Estimates for ideal, clean interfaces

P21/m TiS3(10-1)/F-43m GaAs(110) by ML-predicted r2SCAN+rVV10 -> work of separation 0.4 J/m²
R-3 CaSnO3(10-14) on I4mm BaSrTi2O6(100) [perovskite (110)] by ML-predicted r2SCAN+rVV10 -> work of separation 1.6 J/m²
F-43m ZnTe(100)/Fm-3m CaO(100) by ML-predicted r2SCAN+rVV10 -> work of separation 0.6 J/m²
Pbcn FeAl3Si2(110)/P-3m1 SrMg2Sb2(0001) by ML-predicted r2SCAN+rVV10 (remark: this method failed a lab check: work of separation) -> work of separation 1.2 J/m²
P63/mcm Sc5Ge3(0001)/P-1 CaGe2O5(010) by ML-predicted r2SCAN+rVV10 (remark: this method failed a lab check: work of separation) -> work of separation 1.6 J/m²
Cmmm Ta5B6(010)/Cmcm TiSi2(010) by ML-predicted r2SCAN+rVV10 -> work of separation 4.5 J/m²
P6/mmm YbSi2(11-21)/Cmcm YGe(111) by ML-predicted r2SCAN+rVV10 -> work of separation 2.2 J/m²
P63/mmc Ru(10-10) on P63/mmc Hf(10-10) by ML-predicted r2SCAN+rVV10 -> work of separation 5.6 J/m²
F-43m AlP(110)/C2/c BiO2(100) by ML-predicted r2SCAN+rVV10 -> work of separation 1.8 J/m²
Zr(0001) bonded to CaTiO3(100) (orthorhombic perovskite type) by ML-predicted r2SCAN+rVV10 (remark: this method failed a lab check: a work of adhesion's change between two substrates) -> work of separation 2.4 J/m²
P6/mmm NbB2(0001)/I4/m Ta4N5(100) by ML-predicted r2SCAN+rVV10 -> work of separation 3.9 J/m²
Pm-3m PdCu3(110)/I-42d CuInSe2(101) by ML-predicted r2SCAN+rVV10 (remark: this method failed a lab check: work of separation) -> work of separation 1.7 J/m²
Fm-3m Rh(111)/P-62m TaN(10-10) by ML-predicted r2SCAN+rVV10 -> work of separation 4.5 J/m²
Pm-3m SrMg(100)/I4/mmm Cs2HgO2(001) by ML-predicted r2SCAN+rVV10 (remark: this method failed a lab check: work of separation) -> work of separation 1 J/m²
Fd-3m YIr2(100)/F-43m SiGe(110) by ML-predicted r2SCAN+rVV10 (remark: this method failed a lab check: work of separation) -> work of separation 3.4 J/m²
La(001) bonded to Zr-terminated CaZrO3(010) (orthorhombic perovskite type) by ML-predicted r2SCAN+rVV10 (remark: this method failed a lab check: a work of adhesion's change between two substrates) -> work of separation 1.5 J/m²
P4/mbm Nb3Si2(111)/P4/mmm MnIr(112) by ML-predicted r2SCAN+rVV10 -> work of separation 4 J/m²
Fm-3m Rh(100)/Pm-3m YAg(100) by ML-predicted r2SCAN+rVV10 -> work of separation 4.6 J/m²
I41md NbAs(001)/Pm-3m YB6(110) by ML-predicted r2SCAN+rVV10 -> work of separation 3.8 J/m²
Fm-3m Ir(100)/Ibam SiS2(010) by ML-predicted r2SCAN+rVV10 (remark: this method failed a lab check: work of separation) -> work of separation 2.4 J/m²
Fm-3m MnS(100) on P21/c TaON(100) by ML-predicted r2SCAN+rVV10 -> work of separation 1.2 J/m²
Y(0001) on Y2Si2O7(111) (thortveitite structure) by ML-predicted r2SCAN+rVV10 (remark: this method failed a lab check: a work of adhesion's change between two substrates) -> work of separation 1.6 J/m²
Pm-3m ScPd3(111)/P-3m1 MgCl2(0001) by ML-predicted r2SCAN+rVV10 (remark: this method failed a lab check: work of separation) -> work of separation 0.4 J/m²
R-3c Ni3C(01-12)/I41/a BaAu2O4(110) by ML-predicted r2SCAN+rVV10 (remark: this method failed a lab check: work of separation) -> work of separation 3 J/m²